Machine-learning estimates, not calculations

Task: estimate the ML-estimated r2SCAN+rVV10 result for RuGe(110) on GaP(110).
Answer: work of separation 1.6 J/m²

Q: What does ML-estimated r2SCAN+rVV10 give for Ni3Si(110) on SmRh(111)?
A: The work of separation is 3.7 J/m².

Task: estimate the ML-estimated r2SCAN+rVV10 result for Hf(0001) on HoTe(100).
Answer: work of separation 2 J/m²

Task: estimate the ML-estimated r2SCAN+rVV10 result for ZrS(001) on ZnP2(001) (remark: this method failed a lab check: work of separation).
Answer: work of separation 0.7 J/m²